Note: every value here is a machine-learned estimate of the named method's result; none was calculated or measured. Some random noise has been added.

For Sn(100)/ZrSiO4(101) (zircon structure) with 9.1 B atoms per square nanometre between film and substrate (remark: not checked against measurements), we find the estimated r2SCAN work of separation to be 0.52 J/m2.
Question: For interstitial H at the plane of contact between Pb and SiGe(001) (remark: an idealized interface), what is the interfacial segregation energy (energy at the preferred interface site, taking the semiconductor interior as zero) in estimated r2SCAN? Answer: about -0.81 eV.
Turning to Ta(110) bonded to FeB-type TiB(101) with Al at a coverage of 0.56 ML in between (remark: not checked against measurements), the estimated r2SCAN relaxed work of separation (cost per unit area of detaching the film, with the impurity on the more favourable face) amounts to 3.7 J/m2.
For one B atom in an interstitial position at the interface of Fe3Si on Si(111) (remark: an idealized interface), the segregation energy (negative when the best interface site is more stable than a site inside the semiconductor) expected from estimated r2SCAN is -3.3 eV.
Estimated r2SCAN+rVV10 | the TiAl(101)/ZrO2(210) (polar orthorhombic hafnia structure) interface after the addition of Cl at a coverage of 1/4 ML (remark: this method failed a lab check: a work of adhesion's change between two substrates) | relaxed film-substrate work of separation | about 0.6 J/m2
For interstitial Co at the Si(001) face beneath a layer of Nb3Ge (remark: an idealized interface), the solute segregation energy (energy with the dopant at its preferred interface site less that with it in the semiconductor) at the estimated r2SCAN level of theory is -2.2 eV.
The estimated HSE06 value of the complex binding energy (sum of the two neutral formation energies minus that of the neutral pair) for the first-neighbour pair formed by O at a site normally held by As and the B_i defect in BAs is about 4.5 eV.
Our estimated HSE06 estimate of the defect-defect binding energy for the centre in Ga2O3 (C2/m) resulting from the capture of a single Zr interstitial by a single O vacancy (remark: all defects neutral) is about 0.8 eV.
[estimated r2SCAN] The interface segregation energy (referenced to the dopant inside the semiconductor, negative if the best interface site attracts it) for Se occupying one Si site at the plane of contact between LaGe and Si(001) (remark: an idealized interface) is about -3.47 eV.
Turning to anatase TiO2 containing the Cu_Ti substitutional defect and one O atom in an interstitial position as nearest neighbours, the estimated HSE06 pairing energy (isolated neutral defects minus neutral pair, positive if bound) amounts to 0.4 eV.
Checked the estimated r2SCAN minimum segregation energy (interface minus semiconductor interior, at the most favourable site) for the Hf interstitial located at the Si(001)/YH2 boundary (remark: an idealized interface) and got -1.7 eV.
In estimated HSE06, the neutral binding energy (referenced to the two isolated neutral defects, positive if pairing is favoured) associated with a defect pair in Ge (Fd-3m) with one Ca atom in place of a host Ge atom next to substitutional In on the Ge site is 0.7 eV.
The estimated HSE06 functional places the pairwise binding energy for P at a site normally held by Te next to interstitial Mn in zinc-blende ZnTe (remark: all defects neutral) at about 2.5 eV.
With the estimated r2SCAN functional, the relaxed work of separation (impurity left on the energetically preferred surface) for the Sb(0001)/Si-ended W5Si3-type W5Si3(110) junction incorporating S at an areal density of 12.0 nm^-2 (remark: not checked against measurements) works out to 0.24 J/m².
